ML-r²SCAN and HSE06 predicts that Sr₂AgWO₆ (space group C2/m) has a high-frequency relative permittivity of 5.54.
ML-HSE06 predicts that ZnMoN₂ (space group P6₃/mmc) has a high-frequency relative permittivity of 12.2.
ML-r2SCAN gives Au₂S₃ (space group Fdd2) a high-frequency relative permittivity of 8.2.
ML-HSE06 gives Li₃Cu₃MgNiO₈ (space group R3̄m) a high-frequency relative permittivity of 5.99.
ML-r2SCAN predicts that BP₃O₆N₂ (space group C2) has an ε_elec from r2SCAN of 2.87.
ML-HSE06 predicts that RbCu(OH)₄ (space group C2/m) has a high-frequency relative permittivity of 2.64.
ML-r2SCAN predicts that Sc₂BrF₅ (space group P4/mbm) has an ε_elec from r2SCAN of 2.60.
ML-HSE06 predicts that Ba2Ag2Se3 (space group C2/m) has a high-frequency relative permittivity of 6.17.
ML-r²SCAN and r²SCAN+rVV10 gives SrLaCuSe2S (space group Cmcm) a high-frequency relative permittivity of 6.50.
ML-HSE06 predicts that GdBi₂IO₄ (space group P4/mmm) has a high-frequency relative permittivity of 5.91.
ML-r2SCAN gives AcBiSnO₆ (space group P3̄1c) a high-frequency relative permittivity of 4.09.
ML-HSE06 gives Mn₆GePo₄ (space group I4/mmm) a high-frequency relative permittivity of 10.3.
ML-HSE06 gives FeAs₂O₆ (space group P3̄1m) a high-frequency relative permittivity of 3.76.
ML-r2SCAN gives Hf₃TeBr₃Cl₄ (space group C222) an ε_elec from r2SCAN of 5.22.
ML-HSE06 predicts that ZnZrO₃ (space group R3c) has a high-frequency relative permittivity of 4.23.
ML-r2SCAN predicts that LiAlP₄O₁₂ (space group Pbcn) has a high-frequency relative permittivity of 2.41.
ML-HSE06 gives Ca4Be2N3F3 (space group C2) a high-frequency relative permittivity of 3.50.
ML-r²SCANh predicts that ThSn₂O₆ (space group C2/m) has a high-frequency relative permittivity of 3.77.
ML-r2SCAN gives Ba₃In₂PuO₉ (space group P3̄m1) a high-frequency relative permittivity of 5.04.
ML-r2SCAN gives K₃AuO₂ (space group Cmc2₁) a high-frequency relative permittivity of 3.28.
ML-r²SCAN and r²SCAN+rVV10 gives BaZn₂SnSe₄ (space group Ama2) a high-frequency relative permittivity of 7.17.
ML-r2SCAN predicts that Sr₅Zn₂(BO₃)₄F₂ (space group C2/c) has a high-frequency relative permittivity of 2.88.
ML-HSE06, on the structure from r²SCAN gives FrSeO₂Cl (space group P2₁/m) a HSE06 electronic dielectric constant of 3.08.
ML-HSE06 predicts that BaMn2F6 (space group Pnma) has a high-frequency relative permittivity of 2.29.
ML-HSE06 predicts that LiCaFe3SbS2O13 (space group Cm) has a high-frequency relative permittivity of 3.22.
ML-r2SCAN predicts that YMg₂Se₆ (space group Pnn2) has an ε_elec from r2SCAN of 7.78.
ML-HSE06 gives (NH₄)₂NaCrF₆ (space group Fm3̄m) a high-frequency relative permittivity of 2.10.
ML-r2SCAN predicts that Ta2NiO4Se2 (space group Fdd2) has an ε_elec from r2SCAN of 8.9.
ML-HSE06 predicts that WOF₄ (space group I4) has a high-frequency relative permittivity of 2.45.
ML-HSE06 gives V3Se6(AsSe4) (space group P-4m2) a high-frequency relative permittivity of 8.3.
ML-HSE06 gives BaZnSbCl6 (space group P-31c) a high-frequency relative permittivity of 3.40.
ML-r2SCAN predicts that CaAl4O7 (space group C2/c) has an ε_elec from r2SCAN of 2.68.